Surrogate-model predictions

Pt3Sn(111) on Ga2O3(11−20) (corundum structure)
functional: surrogate r2SCAN+rVV10
remark: this method failed a lab check: a work of adhesion's change between two substrates
separation work: 1.32 J m-2

tetragonal CrO2(110) grown on Mn5Si3-type Y5Si3(10-10)
functional: surrogate r2SCAN+rVV10
ideal work of separation (W_sep): 4.01 J m-2

β-Mn-type Mo3Al2C(100) grown on WC-type MoP(10-10)
functional: surrogate r2SCAN+rVV10
ideal work of separation (W_sep): 3.49 J m-2

rhombohedral RbErO2(0001) grown on cubic RbBr(100)
functional: surrogate r2SCAN+rVV10
ideal work of separation (W_sep): 0.16 J m-2

Ti(0001)–C49-structured TiSi2(010) interface
functional: surrogate r2SCAN+rVV10
remark: this method has passed no lab check, and failed one on pairs that react
separation work: 4.66 J m-2

Pt(111) on Y2Si2O7(110) (thortveitite structure)
functional: surrogate r2SCAN+rVV10
remark: this method failed a lab check: a work of adhesion's change between two substrates
separation work: 1.15 J m-2

monoclinic CuAl(10-1) grown on cubic MgPd(100)
functional: surrogate r2SCAN+rVV10
ideal work of separation (W_sep): 3.57 J m-2

cubic GeTe(100) grown on tetragonal AgGaS2(101)
functional: surrogate r2SCAN+rVV10
ideal work of separation (W_sep): 0.57 J m-2

Pt3Sn(111)–PdCoO2(01−12) interface
functional: surrogate r2SCAN+rVV10
remark: this method has passed no lab check, and failed one on pairs that react
separation work: 1.85 J m-2

orthorhombic ZrSi(010) grown on orthorhombic Ca3SiO(100)
functional: surrogate r2SCAN+rVV10
remark: this method failed a lab check: work of separation
ideal work of separation (W_sep): 1.13 J m-2

Ir(111)–C49-structured TiSi2(010) interface
functional: surrogate r2SCAN+rVV10
remark: this method has passed no lab check, and failed one on pairs that react
separation work: 4.64 J m-2

hexagonal VB2(10-11) grown on ZrSi2-type HfGe2(010)
functional: surrogate r2SCAN+rVV10
ideal work of separation (W_sep): 3.16 J m-2

hexagonal CdSe(11-20) grown on rhombohedral Bi2Te2S(0001)
functional: surrogate r2SCAN+rVV10
ideal work of separation (W_sep): 0.21 J m-2

tetragonal V8N(110) grown on CrB-type NiB(110)
functional: surrogate r2SCAN+rVV10
ideal work of separation (W_sep): 6.09 J m-2

delafossite PtCoO2(01-12) grown on cubic AcH2(110)
functional: surrogate r2SCAN+rVV10
ideal work of separation (W_sep): 2.23 J m-2

cubic NbC(100) grown on trigonal Ti2O(01-11)
functional: surrogate r2SCAN+rVV10
ideal work of separation (W_sep): 2.87 J m-2

tetragonal WB(001) grown on orthorhombic Rb2S5(001)
functional: surrogate r2SCAN+rVV10
remark: this method failed a lab check: work of separation
ideal work of separation (W_sep): 1.4 J m-2

Fd-3m LiGa(110) on Ia-3d Y3Al5O12(110)
functional: surrogate r2SCAN+rVV10
remark: this method failed a lab check: work of separation
ideal work of separation (W_sep): 1.91 J m-2

P63/mmc Ho(10-11) on P-3m1 CaMg2Bi2(0001)
functional: surrogate r2SCAN+rVV10
remark: this method failed a lab check: work of separation
ideal work of separation (W_sep): 1.51 J m-2

tetragonal ZrH2(101) grown on cubic Nb3Ge(110)
functional: surrogate r2SCAN+rVV10
ideal work of separation (W_sep): 2.8 J m-2

orthorhombic W2C(010) grown on orthorhombic BaSi2O5(100)
functional: surrogate r2SCAN+rVV10
remark: this method failed a lab check: work of separation
ideal work of separation (W_sep): 0.65 J m-2

RuAl(110)–Ta2C(01−11) interface
functional: surrogate r2SCAN+rVV10
remark: this method has passed no lab check, and failed one on pairs that react
separation work: 4.34 J m-2

cubic Ir3Ge7(110) grown on tetragonal Cu2CdSiTe4(110)
functional: surrogate r2SCAN+rVV10
remark: this method failed a lab check: work of separation
ideal work of separation (W_sep): 1.29 J m-2

Fm-3m Co(100) on Pc Ag2ZnSiO4(010)
functional: surrogate r2SCAN+rVV10
remark: this method failed a lab check: work of separation
ideal work of separation (W_sep): 1.75 J m-2

Pa-3 PdSb2(100) on Fm-3m Th(100)
functional: surrogate r2SCAN+rVV10
ideal work of separation (W_sep): 2.37 J m-2

fergusonite GdNbO4(010) grown on tetragonal Rb2HgO2(110)
functional: surrogate r2SCAN+rVV10
ideal work of separation (W_sep): 0.64 J m-2

hexagonal TaSi2(10-10) grown on cubic ZrC(100)
functional: surrogate r2SCAN+rVV10
ideal work of separation (W_sep): 2.81 J m-2

trigonal CaMg2N2(10-11) grown on monoclinic ScTaO4(010)
functional: surrogate r2SCAN+rVV10
ideal work of separation (W_sep): 1.21 J m-2

cubic SrMg(100) grown on tetragonal Hf2Si(001)
functional: surrogate r2SCAN+rVV10
ideal work of separation (W_sep): 2.23 J m-2

rutile IrO2(101) grown on tetragonal FePt(101)
functional: surrogate r2SCAN+rVV10
ideal work of separation (W_sep): 3.2 J m-2

cubic C(111) grown on tetragonal SnO2(101)
functional: surrogate r2SCAN+rVV10
ideal work of separation (W_sep): 4.3 J m-2

hexagonal SrAg5(10-10) grown on rock-salt NdSb(100)
functional: surrogate r2SCAN+rVV10
ideal work of separation (W_sep): 1.2 J m-2